These calculated values have been blurred a little, so none is exact.

Using approximate DFT-r2SCAN, we find that the partition energy (inside Si0.5Ge0.5 less inside Si) for the Si0.5Ge0.5/Si(110) heterostructure with an interfacial Ge or Si atom replaced by Ga (1.19×10¹⁴ per cm²) (remark: the alloy is an ordered stand-in) is about -0.31 eV.
With exchange and correlation described by approximate DFT-HSE06, the partition energy (inside Al0.25Ga0.75As less inside GaAs) for In replacing Al or Ga at the interface of Al0.25Ga0.75As grown on GaAs(001) (1.56×10¹⁴ per cm²) is 0.0 eV.
The approximate DFT-r2SCAN value of the partition energy (inside Al0.25Ga0.75N less inside GaN) for In replacing Al or Ga at the interface of Al0.25Ga0.75N grown on GaN(0001) (2.85×10¹⁴ per cm²) is 0.1 eV.
The approximate DFT-r2SCAN functional places the partition energy (inside Ge less inside Si) for a substitutional C impurity (Ge or Si site) at the Ge-on-Si(001) interface (1.69×10¹⁴ per cm²) at 0.4 eV.
We report the approximate DFT-HSE06 partition energy (inside In0.5Ga0.5As less inside InP) for Fe in place of Ga or In at the interface of In0.5Ga0.5As on InP(001) (1.43×10¹⁴ per cm²) as about -0.01 eV.
In this work, the partition energy (inside In0.5Al0.5P less inside In0.5Ga0.5P) for Fe substituting for Al, Ga or In at the In0.5Al0.5P/In0.5Ga0.5P(001) interface (1.55×10¹⁴ per cm²) at the approximate DFT-HSE06 level is about 0.0 eV.
Note on Sc replacing Al or Ga at the interface of Al0.25Ga0.75N grown on GaN(0001) (2.85×10¹⁴ per cm²): partition energy (inside Al0.25Ga0.75N less inside GaN) with approximate DFT-HSE06 is 0.0 eV.
For a system consisting of the Si0.5Ge0.5/Si(001) heterostructure with an interfacial Ge or Si atom replaced by Sb (1.69×10¹⁴ per cm²) (remark: the alloy is an ordered stand-in), the approximate DFT-HSE06 partition energy (inside Si0.5Ge0.5 less inside Si) is 0.06 eV.
In this work, the partition energy (inside Si0.75Ge0.25 less inside Si) for the Si0.75Ge0.25/Si(110) heterostructure with an interfacial Ge or Si atom replaced by S (1.19×10¹⁴ per cm²) (remark: the alloy is an ordered stand-in) at the approximate DFT-HSE06 level is about -0.18 eV.
The approximate DFT-r2SCAN value of the partition energy (inside Ge less inside Si) for Al in place of Ge or Si at the interface of Ge on Si(110) (1.59×10¹⁴ per cm²) is about -0.67 eV.
